Rough figures, taken from calculations and perturbed at random

According to approximate HSE06, zirconium in place of one hafnium atom next to a lithium interstitial in monoclinic HfO2 (P21/c) (remark: some electrons of Zr_Hf–Li_i(0) may be the host's own) has a transition level for +1/0 relative to the VBM of 5.04 eV.

At the approximate HSE06 level, Ga on Al's site next to interstitial H in θ-Al2O3 (C2/m) shows a fixed-charge binding energy (q = -1) of 0.12 eV.